Surrogate-model predictions

[ML-estimated r2SCAN+rVV10] Cu(001) on ThO2(111) (fluorite structure) (remark: this method failed a lab check: a work of adhesion's change between two substrates): work of separation W_sep = 1 J m⁻²
[ML-estimated r2SCAN+rVV10] tetragonal TiAl₃(101)/tetragonal RuO₂(101) interface: work of separation W_sep = 4.5 J m⁻²
[ML-estimated r2SCAN+rVV10] Cmcm YSi(010) on I4/mmm Bi2O2Se(101) (remark: this method failed a lab check: work of separation): work of separation W_sep = 1.41 J m⁻²
[ML-estimated r2SCAN+rVV10] Pnma CoB(210) on Pm-3m SmRh(100): work of separation W_sep = 3.9 J m⁻²
[ML-estimated r2SCAN+rVV10] hexagonal Ti₂GaC(0001)/cubic YPt₂(110) interface: work of separation W_sep = 4.38 J m⁻²
[ML-estimated r2SCAN+rVV10] tetragonal SnO(001)/orthorhombic SrV₂O₆(001) interface: work of separation W_sep = 0.31 J m⁻²
[ML-estimated r2SCAN+rVV10] OsO₂(101) (rutile structure)–Co(0001) interface (remark: this method has passed no lab check, and failed one on pairs that react): work of separation W_sep = 2.96 J m⁻²
[ML-estimated r2SCAN+rVV10] P63/mmc Ru(0001) on P63mc KSnAs(10-10) (remark: this method failed a lab check: work of separation): work of separation W_sep = 1.98 J m⁻²
[ML-estimated r2SCAN+rVV10] cubic YRh₂(100)/tetragonal Hf₂Ge(101) interface: work of separation W_sep = 3.75 J m⁻²
[ML-estimated r2SCAN+rVV10] cubic InTe(111)/cubic PdSb₂(111) interface: work of separation W_sep = 1.77 J m⁻²
[ML-estimated r2SCAN+rVV10] cubic NiSi₂(110)/cubic VIr₃(110) interface: work of separation W_sep = 4.82 J m⁻²
[ML-estimated r2SCAN+rVV10] cubic Co₂MnGa(100)/cubic HoRh(111) interface: work of separation W_sep = 3.9 J m⁻²
[ML-estimated r2SCAN+rVV10] cubic SrMg(110)/trigonal SrMg₂Sb₂(0001) interface (remark: this method failed a lab check: work of separation): work of separation W_sep = 0.88 J m⁻²
[ML-estimated r2SCAN+rVV10] cubic Al(110)/tetragonal WSi₂(101) interface: work of separation W_sep = 2.24 J m⁻²
[ML-estimated r2SCAN+rVV10] tetragonal NdSF(001)/monoclinic Sb₂AsS₂(201̄) interface: work of separation W_sep = 0.41 J m⁻²
[ML-estimated r2SCAN+rVV10] P63/mmc Re(10-10) on P63/m PrBr3(11-20) (remark: this method failed a lab check: work of separation): work of separation W_sep = 0.7 J m⁻²
[ML-estimated r2SCAN+rVV10] W(110) [Im3̄m]/monoclinic TaS₃(101̄) interface: work of separation W_sep = 1.68 J m⁻²
[ML-estimated r2SCAN+rVV10] P63/mmc Ru(10-10) on P4/nmm CaHBr(001) (remark: this method failed a lab check: work of separation): work of separation W_sep = 0.46 J m⁻²
[ML-estimated r2SCAN+rVV10] orthorhombic Ir₂Si(100)/cubic Co₂FeAl(100) interface: work of separation W_sep = 4.19 J m⁻²
[ML-estimated r2SCAN+rVV10] hexagonal Hf(101̄1)/tetragonal La₂BiO₂(101) interface: work of separation W_sep = 2.34 J m⁻²
[ML-estimated r2SCAN+rVV10] Fd-3m ZnGa2O4(100) on P4/nmm BaHCl(001): work of separation W_sep = 1.01 J m⁻²
[ML-estimated r2SCAN+rVV10] P6/mmm ThIr5(10-10) on I-42d ZnCN2(100) (remark: this method failed a lab check: work of separation): work of separation W_sep = 1.78 J m⁻²
[ML-estimated r2SCAN+rVV10] Sr-ended SrVO₃(001) (cubic perovskite structure)–Hf(0001) interface (remark: this method has passed no lab check, and failed one on pairs that react): work of separation W_sep = 1.83 J m⁻²
[ML-estimated r2SCAN+rVV10] Fm-3m Ca(111) on Fm-3m HoN(100) (remark: this method failed a lab check: work of separation): work of separation W_sep = 1.37 J m⁻²